Q: What does ML-DFT-r2SCAN give for crystalline WAlC2 deposited on Al2O3, interfacial oxygen 4.5 nm⁻² (remark: a learned potential made the glass; this method failed a lab check)?
A: The effective work function of the metal on the dielectric is 4.10 eV.

Q: What does ML-DFT-r2SCAN give for HfAl deposited on HfO2 (remark: a learned potential made the glass; this method failed a lab check)?
A: The effective work function of the metal on the dielectric is 3.59 eV.

Task: estimate the ML-DFT-r2SCAN result for AgPb deposited on HfO2 (remark: a learned potential made the glass; this method failed a lab check).
Answer: effective work function of the metal on the dielectric 4.08 eV

Task: estimate the ML-DFT-r2SCAN result for crystalline NbPd deposited on ZrO2 (remark: a learned potential made the glass; this method failed a lab check).
Answer: effective work function of the metal on the dielectric 3.94 eV

Q: What does ML-DFT-r2SCAN give for Hf3Ca on amorphous HfO2 (remark: a learned potential made the glass; this method failed a lab check)?
A: The effective work function of the metal on the dielectric is 3.26 eV.

Q: What does ML-DFT-r2SCAN give for largely disordered Sr deposited on Al2O3, interfacial oxygen 2 nm⁻² (remark: a learned potential made the glass; this method failed a lab check)?
A: The effective work function of the metal on the dielectric is 3.12 eV.

Q: What does ML-DFT-r2SCAN give for crystalline ZrTi deposited on Al2O3, interfacial oxygen 2 nm⁻² (remark: a learned potential made the glass; this method failed a lab check)?
A: The effective work function of the metal on the dielectric is 3.60 eV.

Q: What does ML-DFT-r2SCAN give for BeAl on amorphous Al2O3 (remark: a learned potential made the glass; this method failed a lab check)?
A: The effective work function of the metal on the dielectric is 3.63 eV.

Task: estimate the ML-DFT-r2SCAN result for crystalline Hf3W deposited on Al2O3 (remark: a learned potential made the glass; this method failed a lab check).
Answer: effective work function of the metal on the dielectric 3.65 eV

Q: What does ML-DFT-r2SCAN give for Hf3Ni deposited on HfSiO4, interfacial oxygen 2 nm⁻² (remark: a learned potential made the glass; this method failed a lab check)?
A: The effective work function of the metal on the dielectric is 3.92 eV.

Q: What does ML-DFT-r2SCAN give for Nb3Mg deposited on ZrO2, interfacial oxygen 4.5 nm⁻² (remark: a learned potential made the glass; this method failed a lab check)?
A: The effective work function of the metal on the dielectric is 3.66 eV.

Q: What does ML-DFT-r2SCAN give for crystalline Mo3TiN4 on amorphous Al2O3 (remark: a learned potential made the glass; this method failed a lab check)?
A: The effective work function of the metal on the dielectric is 3.62 eV.

Q: What does ML-DFT-r2SCAN give for Mg3Be deposited on SiO2 (remark: a learned potential made the glass; this method failed a lab check)?
A: The effective work function of the metal on the dielectric is 3.38 eV.

Q: What does ML-DFT-r2SCAN give for TlTc deposited on HfO2 (remark: a learned potential made the glass; this method failed a lab check)?
A: The effective work function of the metal on the dielectric is 3.96 eV.

Task: estimate the ML-DFT-r2SCAN result for Cu deposited on SiO2 (remark: a learned potential made the glass; this method failed a lab check).
Answer: effective work function of the metal on the dielectric 4.12 eV

Q: What does ML-DFT-r2SCAN give for largely disordered HfSr deposited on HfO2, interfacial oxygen 4.5 nm⁻² (remark: a learned potential made the glass; this method failed a lab check)?
A: The effective work function of the metal on the dielectric is 3.30 eV.

Task: estimate the ML-DFT-r2SCAN result for NiW deposited on HfO2 (remark: a learned potential made the glass; this method failed a lab check).
Answer: effective work function of the metal on the dielectric 4.11 eV

Q: What does ML-DFT-r2SCAN give for Fe3Ti deposited on Al2O3, interfacial oxygen 2 nm⁻² (remark: a learned potential made the glass; this method failed a lab check)?
A: The effective work function of the metal on the dielectric is 4.18 eV.

Task: estimate the ML-DFT-r2SCAN result for crystalline HfNbN2 deposited on HfSiO4 (remark: a learned potential made the glass; this method failed a lab check).
Answer: effective work function of the metal on the dielectric 4.84 eV

Task: estimate the ML-DFT-r2SCAN result for crystalline ZrC deposited on HfSiO4 (remark: a learned potential made the glass; this method failed a lab check).
Answer: effective work function of the metal on the dielectric 4.57 eV

Q: What does ML-DFT-r2SCAN give for FePt deposited on SiO2 (remark: a learned potential made the glass; this method failed a lab check)?
A: The effective work function of the metal on the dielectric is 4.73 eV.

Task: estimate the ML-DFT-r2SCAN result for RuTi deposited on ZrO2 (remark: a learned potential made the glass; this method failed a lab check).
Answer: effective work function of the metal on the dielectric 3.94 eV

Q: What does ML-DFT-r2SCAN give for BiIr3 on amorphous ZrO2 (remark: a learned potential made the glass; this method failed a lab check)?
A: The effective work function of the metal on the dielectric is 4.49 eV.

Task: estimate the ML-DFT-r2SCAN result for GaNb on amorphous Al2O3 (remark: a learned potential made the glass; this method failed a lab check).
Answer: effective work function of the metal on the dielectric 4.17 eV

Q: What does ML-DFT-r2SCAN give for crystalline RuTa deposited on Al2O3, interfacial oxygen 4.5 nm⁻² (remark: a learned potential made the glass; this method failed a lab check)?
A: The effective work function of the metal on the dielectric is 4.54 eV.

Q: What does ML-DFT-r2SCAN give for CdNi on amorphous ZrO2 (remark: a learned potential made the glass; this method failed a lab check)?
A: The effective work function of the metal on the dielectric is 3.89 eV.

Task: estimate the ML-DFT-r2SCAN result for OsRu deposited on Al2O3 (remark: a learned potential made the glass; this method failed a lab check).
Answer: effective work function of the metal on the dielectric 4.56 eV

Q: What does ML-DFT-r2SCAN give for Ni3Ti deposited on HfO2, interfacial oxygen 2 nm⁻² (remark: a learned potential made the glass; this method failed a lab check)?
A: The effective work function of the metal on the dielectric is 4.21 eV.

Q: What does ML-DFT-r2SCAN give for Ta3Ni on amorphous HfO2 (remark: a learned potential made the glass; this method failed a lab check)?
A: The effective work function of the metal on the dielectric is 3.78 eV.

Q: What does ML-DFT-r2SCAN give for crystalline Al deposited on ZrO2, interfacial oxygen 2 nm⁻² (remark: a learned potential made the glass; this method failed a lab check)?
A: The effective work function of the metal on the dielectric is 3.60 eV.

Q: What does ML-DFT-r2SCAN give for Pb3Zn deposited on Al2O3 (remark: a learned potential made the glass; this method failed a lab check)?
A: The effective work function of the metal on the dielectric is 4.05 eV.

Task: estimate the ML-DFT-r2SCAN result for Bi3Hf deposited on Al2O3 (remark: a learned potential made the glass; this method failed a lab check).
Answer: effective work function of the metal on the dielectric 4.15 eV